# Properties predicted by machine learning for materials that may not exist

Within ML-DFT-r2SCAN, amorphous Fe58W30Hf12 (remark: a learned potential made the glass) is found to have a formation energy per atom of 0.25 eV atom⁻¹.